formula, space group, system, functional, remark, result
tetragonal Ga2 Mg1 N4 Sn1, P4/nmm, -, ML-HSE06, -, predicted band gap 1.9 eV
Lu2Cu12Ge16Pd9, P1, (10-1) surface, ML-r²SCAN, -, work function 4.5 eV
monoclinic Ag24CAs7HS31, Cm, In_C center, ML-r2SCAN+rVV10 with HSE06 band edges, further charges may be stable, transition level above valence band (0/-1) 0.5 eV
amorphous Co86Ca9Ge5 oxide, -, -, ML-r²SCAN, a learned potential made the glass, static dielectric constant 13
rhombohedral Al1 Cr3 Mg2 S8, R-3m, -, ML-r²SCAN, -, mean electron effective mass 1.1 m_e
InAs1−xPx (x = 0.9375)–GaSb heterointerface on InP(001), -, -, ML-HSE06 with spin–orbit coupling, this method failed a lab check, electron barrier from the first layer into the second 0.6 eV
orthorhombic Al1 Sb1 Te1 Zn1, Pca2_1, -, ML-DD-RSH-CAM with spin-orbit coupling, -, predicted band gap 2.1 eV
rhombohedral Cr1 Fe5 O24 P6, R3, -, ML-HSE06, -, electronic permittivity 3.5
Au(001) on Y2Si2O7(110) (thortveitite structure), -, -, ML-r2SCAN+rVV10, this method failed a lab check, work of separation 0.8 J/m²
R-3m SrZrN2(10-14) on F-43m GaAs(111)B, -, -, ML-r2SCAN+rVV10, this method failed a lab check, work of separation 1.4 J/m²
amorphous W57Zr25Ca18 oxide, -, -, ML-r2SCAN+rVV10, a learned potential made the glass, Young's modulus 51 GPa
(111) cubic Ga7 Hf6 Pd16 surface, Fm-3m, -, ML-r²SCAN, -, work function 4.5 eV
PbSnO3–BaxPb1−xHfO3 (x = 0.5) heterointerface on Ba0.5Sr0.5Zr0.25Sn0.75O3(001), -, -, an ML model of a dielectric-dependent hybrid with spin–orbit coupling, this method failed a lab check, hole barrier from the first layer into the second 0.0 eV
monoclinic Ge5 Si11, Cm, N_Ge center, ML-HSE06, further charges may be stable, transition level above valence band (+1/0) 0.1 eV
triclinic Ag4 Ni1 O6 Te1, P-1, -, ML-HSE06, -, electronic permittivity 4.9
Si0.66P0.19Al0.15O2.02 glass, -, -, ML-r2SCAN+rVV10, a learned potential made the glass, density 2.3 g/cm³
ZrCu5/GaAs(001), -, -, ML-r²SCAN, -, interface energy 0.5 J/m²
NiCoP4O12, C2/c, -, ML-r2SCAN+U, -, mean electron effective mass 44 m_e
hexagonal TaB2(10-11) deposited on trigonal Te(10-10), -, -, ML-r2SCAN+rVV10 with HSE06 band edges, this method failed a lab check, electron barrier 0.3 eV
orthorhombic Ba3 O10 Ta3, Cmcm, -, ML-r²SCAN, -, bulk modulus 147 GPa
rhombohedral Al6 Hf4 Ni3 Y2, R3, -, "ML-r2SCAN, from the Fermi surface", -, mean plasma frequency 2.1 eV
In0.5Ga0.5As/In0.1875Al0.8125As0.375Sb0.625 on In0.9375Ga0.0625P(001), -, -, ML-HSE06 with spin–orbit coupling, this method failed a lab check, hole barrier from the first layer into the second -0.3 eV
tetragonal Al2 Mg3 Pt6 Sb1, I4/mmm, -, ML-r²SCAN, -, shear modulus 48 GPa
(11-3) monoclinic O6 Sr2 Ta1 Tm1 surface, P2_1/c, -, ML-r²SCAN, -, surface energy 1.3 J/m2
triclinic Ba7 H22 Ni1 O15 Te6 Ti18, P-1, -, ML-r2SCAN+rVV10, -, predicted band gap 0.0 eV
HfOBr2, C2/m, -, ML-r2SCAN+rVV10, -, hole mass 1.4 m_e
monolayer PtTe2 on In(101), -, -, ML-r2SCAN+rVV10, -, unrelaxed work of separation 0.6 J/m²
BaxSr1−xTiO3 (x = 0.5)–NaTaO3 heterointerface on SrTiO3(001), -, -, an ML model of a dielectric-dependent hybrid with spin–orbit coupling, this method failed a lab check, electron barrier from the first layer into the second 0.5 eV
(111) orthorhombic H4 Ir1 O4 Th3 surface, Amm2, -, ML-r2SCAN+rVV10, -, work function 3.1 eV
Ru, Fm-3m, dilute Ag solute, ML-r²SCAN, -, heat of solution from its element 1.8 eV
"HfAlScOxNy glass (Hf:Al:Sc = 71:22:7, O:N = 67:33)", -, -, ML-r2SCAN+rVV10, a learned potential made the glass, density 8.4 g/cm³
Ga0.13Ge0.13Si0.1Se0.64 glass, -, -, ML-HSE06, a learned potential made the glass, predicted gap without tail states 2.4 eV